Rough figures, taken from calculations and perturbed at random.

In the approximate HSE06 description of the B_Ga-Cu_Ga complex in zincblende GaAs, the binding energy of the complex (neutral defects, energy released on pairing) is about 0.43 eV.
The approximate r²SCAN data give the change in the band discontinuities ΔEv and ΔEc (AlN minus GaN) for Sc replacing Al or Ga at the interface of AlN grown on GaN(0001) (incorporated dose: 2.85x10^14 at/cm2) as about 0.0 eV.
The approximate r²SCAN free energy change per solute atom on segregation from the bulk to grain boundaries for a solid solution of cobalt in iridium at a temperature of 500 K is -0.08 eV.
Note on the C_O-Mg_Hf complex in monoclinic HfO2: ΔE relative to the closest pair (lowest found, q = -4, d = 4.24 Å) with approximate r²SCAN is -0.86 eV.
Within approximate HSE06, the segregation energy from bulk Al0.25Ga0.75As for substitutional P on the As site at the Al0.25Ga0.75As/GaAs(001) interface (incorporated dose: 1.56x10^14 at/cm2) comes to about 0.03 eV.
Checked the approximate r²SCAN+rVV10 with HSE06 band edges barrier height for electrons going from PbSe to ZrO2 for Pca2_1 ZrO2(110) on a Fm-3m PbSe(110) substrate and got 1.94 eV.
Approximate r²SCAN | a solid solution of boron in silver at a temperature of 900 K | segregation energy at the most favourable site | about -1.37 eV
In the case of interstitial H diffusion in titanium silicide TiSi2 (Fddd, C54), the upper bound to the energy barrier for migration in three dimensions from approximate r²SCAN is 0.5 eV.
The predicted rigid work of separation for 1L-WSe2/Cr(100), using approximate r²SCAN+rVV10, is about 1.98 J m-2.
Note on the P–vacancy pair moving on the Si sublattice in titanium silicide TiSi2 (Fddd, C54): highest TS energy among impurity hops with approximate r²SCAN is 0.56 eV.
With the approximate r²SCAN functional, the solute-vacancy binding energy (positive = attractive) for the Ge–vacancy pair moving on the Cu sublattice in Cu (Fm-3m, fcc) works out to 0.28 eV.
For reference, the approximate HSE06+SOC barrier height for holes going from GaAs to Al0.9375Ga0.0625As0.3125P0.6875 for the GaAs/Al0.9375Ga0.0625As0.3125P0.6875 heterojunction (substrate: GaAs(001)) is about 0.86 eV.
System: Be on B's site next to Si on B's site in cubic BAs (F-43m); functional: approximate HSE06; binding energy of the complex (neutral defects, energy released on pairing): about 1.95 eV.
The approximate HSE06+SOC barrier height for electrons going from Si0.625Ge0.375 to Ge0.96875Sn0.03125 for the Ge0.375Si0.625/Sn0.03125Ge0.96875 heterojunction (substrate: Ge(001)) is about 0.27 eV.
Within approximate HSE06, the Em along [0 0 1] for interstitial Fe diffusion in titanium oxide TiO2 (P4_2/mnm, rutile, +3 charge state, unpaired electrons: 3) (remark: The test that the top is a first-order saddle didn't settle; If the spin changes on the way, to 5 unpaired electrons, the barrier in r2SCAN could be as low as 0.20 eV; In HSE06 the form with 5 unpaired electrons is 0.30 eV lower, and its own barrier is 0.24 eV) comes to 0.4 eV.
In the approximate PBE0 description of the S_N-V_N complex in wurtzite AlN, the ε(1−/2−) − Ev is about 5.2 eV.
